Learned estimates of DFT results (not calculations)

Crystal  Symmetry  System  Method  Remark  Result
Na2Hf6N7(01-18)  No. 166  -  ML-r2SCAN+rVV10  -  work function Φ 2.42 eV
ZnO/Al0.1875Ga0.8125N heterojunction on GaN(10−10)  -  -  ML-HSE06 with spin–orbit coupling  this method failed a lab check  barrier height for electrons going from ZnO to Al0.1875Ga0.8125N 0.54 eV
La(111) on ZnWO4(010) (wolframite structure)  -  -  ML-r2SCAN+rVV10 with HSE06 band edges  -  n-type Schottky barrier 0.41 eV
In0.3125Al0.6875As0.75P0.25/In0.1875Ga0.8125As heterojunction on ZnSe(001)  -  -  ML-HSE06 with spin–orbit coupling  this method failed a lab check  barrier height for electrons going from In0.3125Al0.6875As0.75P0.25 to In0.1875Ga0.8125As -0.36 eV
C12Li7YN2O7  No. 9  -  ML-r2SCAN+rVV10  -  effective mass of electrons 4.7 m_e
Y2O3-ZrO2 glass (molar ratio 55:45)  -  -  ML-r2SCAN+rVV10  a learned potential made the glass  Young's modulus (Y) 121 GPa
Fe  No. 229  single bismuth impurity atom  ML-r²SCAN  -  solution enthalpy referenced to the pure solute element 2.71 eV
AuAlCr4Te8  No. 216  V_Al⁰, Al-rich  ML-r2SCAN+rVV10  -  formation energy 1.42 eV
Rh2O3(100) deposited on GaAs(100)  -  -  ML-r2SCAN+rVV10 with HSE06 band edges  -  barrier height for holes going from Rh2O3 to GaAs -0.86 eV
single-layer PdS2/CoSi2(110)  -  -  ML-r2SCAN+rVV10  -  rigid work of separation 1.70 J m⁻²
YScAu2Hf2  Pmmn  -  ML-r²SCAN  -  unscreened plasma frequency 2.55 eV
single-layer SnO/NiSi2(111)  -  -  ML-r2SCAN+rVV10 with HSE06 band edges  this method failed a lab check  n-type Schottky barrier 1.65 eV
CuGeS2  No. 15  -  ML-HSE06 with spin-orbit coupling  -  predicted band gap Eg 1.36 eV
Al(111)/BiGaO3(001) interface  -  -  ML-r2SCAN+rVV10 with HSE06 band edges  this method failed a lab check  n-type Schottky barrier 0.45 eV
PrNdTe2(100)  No. 123  -  ML-r2SCAN+rVV10  -  surface formation energy 0.67 J m⁻²
Ca5Co2Sn  Immm  -  ML-r²SCAN  -  unscreened plasma frequency 1.99 eV
Sn3MoO6  C2/c  -  ML-r²SCAN  -  electronic part of the relative permittivity at the r²SCAN level 5.86
Zr2Ni/ZnS(001) interface  -  -  ML-r2SCAN with HSE06 band edges  this method failed a lab check  n-type Schottky barrier 1.02 eV
La(SiN2)Cl  P21/m  at 300 K  ML-r²SCAN  -  lattice thermal conductivity κl in the absence of isotopic disorder 5.1 W/mK
ZnO-SnO2-WO3 glass (molar ratio 69:26:5)  -  -  ML-r2SCAN with HSE06's shift  a learned potential made the glass; this method failed a lab check  predicted Tauc gap energy ET 2.56 eV
single-layer InSe/Ti(11-20)  -  -  ML-r2SCAN+rVV10 with HSE06 band edges  this method failed a lab check  n-type Schottky barrier 0.97 eV
ScHf3Si4  No. 6  -  ML-r2SCAN+rVV10  -  predicted band gap Eg 0.00 eV
CeBi6O12  P-1  (011) surface  ML-r²SCAN  -  surface formation energy 0.37 J m⁻²
Ba3Ni  Cmmm  (201) surface  ML-r²SCAN  -  surface formation energy 0.28 J m⁻²